Machine-learning estimates, not calculations

Rb2S3(100)/BaTe(100) interface by ML-predicted r²SCAN+rVV10 → work of separation per unit area 0.3 J/m²
Fe(110)/ε-TaN-structured TaN(11−20) by ML-predicted r²SCAN+rVV10 (remark: this method has passed no lab check, and failed one on pairs that react) → interface separation energy 3.18 J/m²
P63/mmc Ru2B3(10-12) on R-3m CaCN2(01-12) by ML-predicted r²SCAN+rVV10 (remark: this method failed a lab check: work of separation) → work of separation per unit area 1.04 J/m²
LaSe(100)/Nb2AlC(0001) interface by ML-predicted r²SCAN+rVV10 → work of separation per unit area 2.12 J/m²
ErSb(100)/Ti3InN(100) interface by ML-predicted r²SCAN+rVV10 → work of separation per unit area 2.74 J/m²
Fe(110)/BaS3(100) interface by ML-predicted r²SCAN+rVV10 (remark: this method failed a lab check: work of separation) → work of separation per unit area 2.52 J/m²
Ru(0001)/LaOF(101) interface by ML-predicted r²SCAN+rVV10 (remark: this method failed a lab check: work of separation) → work of separation per unit area 1.16 J/m²
LaP(100)/Na2Te(110) interface by ML-predicted r²SCAN+rVV10 → work of separation per unit area 0.47 J/m²
Pt2Te3(0001)/TlInSe2(100) interface by ML-predicted r²SCAN+rVV10 (remark: this method failed a lab check: work of separation) → work of separation per unit area 0.29 J/m²
Mo3Te4(10-11)/BiGaO3(100) interface by ML-predicted r²SCAN+rVV10 (remark: this method failed a lab check: work of separation) → work of separation per unit area 0.51 J/m²
Ti3B4(001)/Ni3P(110) interface by ML-predicted r²SCAN+rVV10 → work of separation per unit area 3.62 J/m²
PaN(100)/TiO2(101) [I4_1/amd] interface by ML-predicted r²SCAN+rVV10 (remark: this method failed a lab check: work of separation) → work of separation per unit area 2.31 J/m²
Cs2PtCl6(100)/CaTe(100) interface by ML-predicted r²SCAN+rVV10 → work of separation per unit area 0.16 J/m²
Pt2Si(101)/Bi2Se3O10(100) interface by ML-predicted r²SCAN+rVV10 (remark: this method failed a lab check: work of separation) → work of separation per unit area 0.56 J/m²
RuO2(110)/NbAu2(10-10) interface by ML-predicted r²SCAN+rVV10 → work of separation per unit area 4.25 J/m²
FeSi(100)/Ca4Al6O13(100) interface by ML-predicted r²SCAN+rVV10 → work of separation per unit area 1.4 J/m²
CoGe2(110)/Sn(100) interface by ML-predicted r²SCAN+rVV10 → work of separation per unit area 2.02 J/m²
Fm-3m Au(111) on Fd-3m La2Hf2O7(110) by ML-predicted r²SCAN+rVV10 (remark: this method failed a lab check: work of separation) → work of separation per unit area 0.67 J/m²
Na3OCl(100)/CdTe(110) interface by ML-predicted r²SCAN+rVV10 → work of separation per unit area 0.78 J/m²
MoSi2(110)/ZrSe2(0001) interface by ML-predicted r²SCAN+rVV10 (remark: this method failed a lab check: work of separation) → work of separation per unit area 0.83 J/m²
Nb3Ge(110)/Mo3Ga(110) interface by ML-predicted r²SCAN+rVV10 → work of separation per unit area 5.85 J/m²
R-3c Ni3C(10-14) on Pa-3 PdSb2(110) by ML-predicted r²SCAN+rVV10 → work of separation per unit area 3.42 J/m²
Cmcm Y3Ge4(001) on Pm-3m SrHg(110) by ML-predicted r²SCAN+rVV10 → work of separation per unit area 1.39 J/m²
TaB(010)/CuInSe2(110) interface by ML-predicted r²SCAN+rVV10 (remark: this method failed a lab check: work of separation) → work of separation per unit area 2.8 J/m²
LaTaO4(100)/MgAl2O4(110) interface by ML-predicted r²SCAN+rVV10 → work of separation per unit area 1.58 J/m²
Fe2B(001)/Nb5Te4(110) interface by ML-predicted r²SCAN+rVV10 → work of separation per unit area 2 J/m²
YGe3(010)/Ba2PbO4(110) interface by ML-predicted r²SCAN+rVV10 (remark: this method failed a lab check: work of separation) → work of separation per unit area 3 J/m²
Ru(0001)/GaAs(100) interface by ML-predicted r²SCAN+rVV10 (remark: this method failed a lab check: work of separation) → work of separation per unit area 3.21 J/m²
P6/mmm TiB2(0001) on Pnma GdAlO3(110) by ML-predicted r²SCAN+rVV10 (remark: this method failed a lab check: work of separation) → work of separation per unit area 2.78 J/m²
CuAl2(110)/CdO(100) interface by ML-predicted r²SCAN+rVV10 (remark: this method failed a lab check: work of separation) → work of separation per unit area 1.77 J/m²
TbAs(100)/CuGaSe2(110) interface by ML-predicted r²SCAN+rVV10 (remark: this method failed a lab check: work of separation) → work of separation per unit area 0.71 J/m²
Y4C5(010)/YbHg(110) interface by ML-predicted r²SCAN+rVV10 → work of separation per unit area 2.1 J/m²